At room temperature the ML-estimated coefficient of linear thermal expansion of YbSbO3 is approximately 9 ppm/°C.

The ML-estimated CTE of LaO₆Sr₂Ta is of order 8.5 10⁻⁶/K.

Assume the ML-estimated linear thermal expansion coefficient of K8Fe2O7 is 24.2 ppm/°C.